Estimated by a model fitted to DFT

We ran ML-r²SCAN+rVV10 on a hexagonal LaBr3(11-20)/orthorhombic PtF4(010) junction and found that its work of separation is 0.66 J m-2.

When a L12 NbIr3(100)/hexagonal Nb2AlC(0001) junction is calculated with ML-r²SCAN+rVV10, the work of separation is 6.65 J m-2.

When a hexagonal Hf2S(10-12)/fcc Co(100) junction is calculated with ML-r²SCAN+rVV10, the work of separation is 3.73 J m-2.

We ran ML-r²SCAN+rVV10 on a hexagonal Mg(0001)/C15 YNi2(111) junction and found that its work of separation is 2.22 J m-2.

We ran ML-r²SCAN+rVV10 on a monoclinic Ni5Ge3(100)/orthorhombic Ta5B6(010) junction and found that its work of separation is 5.16 J m-2.

When a tetragonal Zr3GeO8(001)/c-BN(100) junction is calculated with ML-r²SCAN+rVV10, the work of separation is 4.39 J m-2.

We ran ML-r²SCAN+rVV10 on an α-Li3N(10-10)/orthorhombic AlGaN2(100) [wurtzite (11-20)] junction and found that its work of separation is 3.1 J m-2.

When P3121 Se(10-10) on Fm-3m CeO2(110) is calculated with ML-r²SCAN+rVV10, the work of separation is 0.42 J m-2.

When Nb(110) on LaGaO3(100) (orthorhombic perovskite structure) is calculated with ML-r²SCAN+rVV10 (remark: this method failed a lab check: a work of adhesion's change between two substrates), the work of separation is 2.63 J m-2.

When a tetragonal Cu2ZnGeS4(110)/rhombohedral SnSb2Te4(0001) junction is calculated with ML-r²SCAN+rVV10, the work of separation is 0.34 J m-2.

When a fcc Cu(110)/NiAs-type RhTe(10-10) junction is calculated with ML-r²SCAN+rVV10, the work of separation is 1.62 J m-2.

We ran ML-r²SCAN+rVV10 on a C15 YPt2(100)/hexagonal PtSb(10-10) junction and found that its work of separation is 2.47 J m-2.

When a hexagonal AuSn(10-11)/bcc Na(110) junction is calculated with ML-r²SCAN+rVV10, the work of separation is 1.55 J m-2.

When Pm-3m CoAl(100) on Pnma PdSi(011) is calculated with ML-r²SCAN+rVV10, the work of separation is 4.57 J m-2.

We ran ML-r²SCAN+rVV10 on a tetragonal BAsO4(100)/orthorhombic Ag2SiO3(010) junction and found that its work of separation is 0.73 J m-2.

When a C15 MgCu2(110)/cubic Lu2Ti2O7(110) junction is calculated with ML-r²SCAN+rVV10 (remark: this method failed a lab check: work of separation), the work of separation is 1.16 J m-2.

We ran ML-r²SCAN+rVV10 on a hexagonal Zr5Ge3(0001)/orthorhombic ZrTe5(010) junction and found that its work of separation is 2.05 J m-2.

We ran ML-r²SCAN+rVV10 on C2/m NbAs2(20-1) on I4/m Nb4N5(100) and found that its work of separation is 1.79 J m-2.

We ran ML-r²SCAN+rVV10 on a cubic PdCu3(100)/rhombohedral Bi2Te3(0001) junction (remark: this method failed a lab check: work of separation) and found that its work of separation is 1.29 J m-2.

We ran ML-r²SCAN+rVV10 on Y(0001) on MoO2(100) (tugarinovite structure) (remark: this method has passed no lab check, and failed one on pairs that react) and found that its work of separation is 3.29 J m-2.

We ran ML-r²SCAN+rVV10 on a cubic Ba3SnO(100)/orthorhombic SrNbO3(101) junction and found that its work of separation is 2.25 J m-2.

When a hexagonal InGaO3(10-12)/cubic Tl2PtCl6(100) junction is calculated with ML-r²SCAN+rVV10, the work of separation is 0.41 J m-2.

We ran ML-r²SCAN+rVV10 on Cmcm BaPd(010) on Pm-3m SrTl(110) and found that its work of separation is 0.72 J m-2.

We ran ML-r²SCAN+rVV10 on Fm-3m ScAs(100) on I41/amd Mo2N(001) and found that its work of separation is 2.03 J m-2.

When a hexagonal BeO(10-10)/cubic KMgF3(100) junction is calculated with ML-r²SCAN+rVV10, the work of separation is 0.93 J m-2.

We ran ML-r²SCAN+rVV10 on a rock-salt ErAs(100)/cubic MgAg(111) junction and found that its work of separation is 1.35 J m-2.

When a trigonal SiO2(01-11)/cubic RuSi(110) junction is calculated with ML-r²SCAN+rVV10, the work of separation is 1.56 J m-2.

When a cubic BaS(100)/cubic NaCl(100) junction is calculated with ML-r²SCAN+rVV10, the work of separation is 0.29 J m-2.

When a hexagonal CaIn2P2(10-10)/rhombohedral RbSmS2(10-14) junction is calculated with ML-r²SCAN+rVV10, the work of separation is 0.6 J m-2.

When a tetragonal Ta2B(001)/hexagonal GdInO3(10-10) junction is calculated with ML-r²SCAN+rVV10 (remark: this method failed a lab check: work of separation), the work of separation is 2.56 J m-2.

We ran ML-r²SCAN+rVV10 on an anti-Ruddlesden-Popper Ca4P2O(001)/cubic SnF3(100) junction and found that its work of separation is 1.32 J m-2.

When Pm-3m NbO(100) on P4/mmm TaRu(111) is calculated with ML-r²SCAN+rVV10, the work of separation is 4.22 J m-2.